Surrogate-model predictions

## zinc oxide ZnO, P substitutional on O adjacent to a S substitutional on O
ML-HSE06 results
binding energy for P(O) (q = +1) + S(O) (q = 0) -> (P(O)–S(O)) (q = +1) (energy cost of separating the pair): 0.57 eV

## 4H-SiC in P63mc, Al on Si's site next to F on C's site
estimated HSE06 results
binding energy for Al(Si) (q = -1) + F(C) (q = +3) -> (Al(Si)–F(C)) (q = +2) (energy cost of separating the pair): 2.29 eV

## gallium nitride GaN, C substitutional on Ga adjacent to F at an interstitial site
ML-estimated HSE06 results
binding energy for C(Ga) (q = +1) + F(i) (q = +1) -> (C(Ga)–F(i)) (q = +2) (energy cost of separating the pair): 1.43 eV

## CuAu-type InGaAs2, C substitutional on As adjacent to a Na substitutional on In, an ordered alloy
estimated HSE06 results
binding energy for EF at the VBM (energy cost of separating the pair): 0.38 eV

## magnesium oxide MgO, C substitutional on O adjacent to a N substitutional on O
ML-HSE06 results
binding energy for C(O) (q = 0) + N(O) (q = 0) -> (C(O)–N(O)) (q = 0) (energy cost of separating the pair): 1.82 eV

## 2H-MoS2 in P63/mmc, hexagonal, Lu substitutional on Mo adjacent to a P substitutional on S
estimated HSE06 results
binding energy for EF at the VBM (energy cost of separating the pair): 0.23 eV

## hexagonal La2O3, Cd substitutional on La adjacent to Cr at an interstitial site
estimated HSE06 results
binding energy for neutral pair from neutral constituents (energy cost of separating the pair): 3.77 eV

## zinc-blende GaAs in F-43m, F on As's site next to K on Ga's site
ML-HSE06 results
binding energy for F(As) (q = +2) + K(Ga) (q = -2) -> (F(As)–K(Ga)) (q = 0) (energy cost of separating the pair): 2.83 eV

## baddeleyite-type HfO2, Cu substitutional on Hf adjacent to a Mg substitutional on Hf
ML-predicted HSE06 results
binding energy for Cu(Hf) (q = 0) + Mg(Hf) (q = 0) -> (Cu(Hf)–Mg(Hf)) (q = 0) (energy cost of separating the pair): 1.1 eV

## theta-Al2O3 in C2/m, Ta on Al's site next to interstitial K
ML-HSE06 results
binding energy for Ta(Al) (q = +1) + K(i) (q = +1) -> (Ta(Al)–K(i)) (q = +2) (energy cost of separating the pair): -0.3 eV

## monoclinic ZrO2, W substitutional on Zr adjacent to Na at an interstitial site
surrogate HSE06 results
binding energy for W(Zr) (q = +2) + Na(i) (q = +1) -> (W(Zr)–Na(i)) (q = +3) (energy cost of separating the pair): -0.11 eV

## rutile GeO2 in P42/mnm, tetragonal, Nb substitutional on Ge adjacent to a vacant Ge site
surrogate HSE06 results
binding energy for Nb(Ge) (q = +1) + Va(Ge) (q = -1) -> (Nb(Ge)–Va(Ge)) (q = 0) (energy cost of separating the pair): 1.58 eV

## wurtzite AlN in P63mc, Be on Al's site next to In on Al's site
ML-HSE06 results
binding energy for neutral pair from neutral constituents (energy cost of separating the pair): 0.09 eV

## zircon-type HfSiO4, Y substitutional on Hf adjacent to a vacant Hf site
surrogate HSE06 results
binding energy for Y(Hf) (q = -1) + Va(Hf) (q = 0) -> (Y(Hf)–Va(Hf)) (q = -1) (energy cost of separating the pair): 0.14 eV

## Si2N2O in Cmc21, Mg on Si's site next to interstitial H
estimated HSE06 results
binding energy for Mg(Si) (q = -2) + H(i) (q = +1) -> (Mg(Si)–H(i)) (q = -1) (energy cost of separating the pair): 2.61 eV

## indium gallium zinc oxide InGaZnO4 in P2/m, monoclinic, Be substitutional on Zn adjacent to a N substitutional on O, an ordered alloy
surrogate HSE06 results
binding energy for neutral pair from neutral constituents (energy cost of separating the pair): -0.01 eV

## hexagonal BN, Re substitutional on B adjacent to a Si substitutional on B
ML-HSE06 results
binding energy for EF at midgap (energy cost of separating the pair): 0.25 eV

## Si, In on a lattice site adjacent to Ti on a lattice site
estimated HSE06 results
binding energy for EF at the CBM (energy cost of separating the pair): 0.13 eV

## β-Ga2O3 in C2/m, interstitial Li next to interstitial Ni
surrogate HSE06 results
binding energy for neutral pair from neutral constituents (energy cost of separating the pair): 0.19 eV

## indium phosphide InP, Cl substitutional on P adjacent to a Sn substitutional on In
ML-HSE06 results
binding energy for EF at midgap (energy cost of separating the pair): -0.44 eV

## diamond (C), Re on a lattice site adjacent to K at an interstitial site
ML-estimated HSE06 results
binding energy for neutral pair from neutral constituents (energy cost of separating the pair): 2.76 eV

## alpha-BeO, C substitutional on Be adjacent to an Y substitutional on Be
surrogate HSE06 results
binding energy for neutral pair from neutral constituents (energy cost of separating the pair): 2.65 eV

## cuprite (Cu2O), vacant O site adjacent to Fe at an interstitial site
estimated HSE06 results
binding energy for Va(O) (q = 0) + Fe(i) (q = +1) -> (Va(O)–Fe(i)) (q = +1) (energy cost of separating the pair): 0.43 eV

## zircon-type ZrSiO4, Ge substitutional on Si adjacent to a Re substitutional on Zr
ML-HSE06 results
binding energy for Ge(Si) (q = 0) + Re(Zr) (q = -1) -> (Ge(Si)–Re(Zr)) (q = -1) (energy cost of separating the pair): 0.2 eV